Ta on β-Ga2O3(001) was studied in ML-r2SCAN meta-GGA, where its interfacial energy γ equals -1.33 J/m2.